Machine-learning estimates, not calculations

Calculations on vanadium (V, which isn't a vacancy) on Si's site next to interstitial Li in 4H-SiC in P63mc with surrogate HSE06 (remark: shallow levels aren't counted) yield a (0/+1) level relative to the valence band maximum of 1.37 eV.